Machine-learning estimates, not calculations

Crystal, Space group, System, Theory, Remark, Result
monoclinic ZrO2, P21/c, Ag on Zr's site next to interstitial C, ML-HSE06 hybrid DFT, shallow levels aren't counted, transition level above valence band (-2/-3) 3.87 eV
monoclinic HfO2, P21/c, Be on Hf's site next to Ca on Hf's site, surrogate HSE06 hybrid DFT, -, binding energy (positive if they attract) (between neutral defects) 1.64 eV
wurtzite GaN, P63mc, Sn on Ga's site next to interstitial Li, surrogate HSE06 hybrid DFT, shallow levels aren't counted, transition level above valence band (+2/0) 3.04 eV
4H-silicon carbide, -, C–F complex (C(i)–F(Si)), ML-HSE06 hybrid DFT, shallow levels aren't counted, transition level above valence band (0/-1) 1.88 eV
sapphire (aluminium oxide), -, Te–P complex (TeO–PAl), ML-HSE06 hybrid DFT, shallow levels aren't counted, transition level above valence band (+2/0) 4.76 eV
c-silicon, -, C–I complex (C(i)–I(Si)), ML-predicted HSE06 hybrid DFT, -, binding energy (positive if they attract) (I_Si(+2) + C_i(0) → I_Si–C_i(+2)) 1.42 eV